Compound & Symmetry & System & Functional & Result \\
\hline
hexagonal Sr4Cd2As2Se3 & P63/mmc & (11-20) facet & ML-r²SCAN+rVV10 & surface energy 0.83 J/m2 \\
Al2BiP7Rh2 & P1 & - & ML-DFT-r2SCAN & shear modulus 73 GPa \\
BaNi2Ge2 & C2/m & - & ML-DFT-r2SCAN & energy of formation -0.50 eV/atom \\
monoclinic Rb8Li8Fe7WO16 & Cm & - & ML-DFT-HSE06 & predicted band gap 2.02 eV \\